CsTi0.62W1.38O6's room-temperature ML-estimated band gap is 3.16 electron volts.

N2SnSr (Cmce)'s room-temperature ML-estimated band gap is 1.89 electron volts.

Ce4Te3S4's room-temperature ML-estimated band gap is 1.60 electron volts.